Surrogate-model predictions

compound, symmetry, case, method, remark, result
gallium monophosphide, -, (Na(Ga)–Coᵢ) defect complex, ML-predicted HSE, shallow levels aren't counted, acceptor ionization energy (0/1−) 0.27 eV
sapphire (aluminum(III) oxide), -, (Vac(O)–Feᵢ) defect complex, surrogate HSE, -, binding energy of the complex (positive means attraction) for Vac(O) (q = +1) + Feᵢ (q = +1) ⇌ (Vac(O)–Feᵢ) (q = +2) 1.25 eV
zinc-blende carborundum, -, (Au(Si)–P(Si)) defect complex, ML-HSE, shallow levels aren't counted, acceptor ionization energy (0/1−) 1.23 eV
monoclinic ZrO2, P21/c, Ga on Zr's site next to a vacancy of Zr, ML-predicted HSE, -, binding energy of the complex (positive means attraction) for EF at the CBM -0.16 eV
gallium monoarsenide, -, (Ca(Ga)–O(As)) defect complex, ML-predicted HSE, -, binding energy of the complex (positive means attraction) for EF at the VBM 1.57 eV
rhombohedral perovskite lanthanum aluminium oxide, -, (Sc(Al)–Sn(La)) defect complex, ML-HSE, -, binding energy of the complex (positive means attraction) for EF at the VBM 0.29 eV
monoclinic hafnium(IV) oxide, -, (B(Hf)–Liᵢ) defect complex, ML-HSE, -, binding energy of the complex (positive means attraction) for B(Hf) (q = -2) + Liᵢ (q = +1) ⇌ (B(Hf)–Liᵢ) (q = -1) 1.9 eV
cadmium(II) telluride, -, "Mo diffusing interstitially, charge state +1", ML-r²SCAN, -, migration barrier 0.74 eV
elemental silicon, -, (Crᵢ–Nᵢ) defect complex, ML-HSE, -, binding energy of the complex (positive means attraction) for neutral pair from neutral constituents 2.17 eV
GaSb, F-43m, "Zr migration by the interstitial mechanism, zinc-blende, charge +2", surrogate HSE, -, migration barrier 1.67 eV
rhombohedral yttrium oxide fluoride, -, "Bi diffusing interstitially, charge state +5", estimated HSE, -, migration barrier 2.84 eV
wurtzite GaN, P63mc, La on Ga's site next to Y on Ga's site, estimated HSE, -, binding energy of the complex (positive means attraction) for EF at the CBM -0.05 eV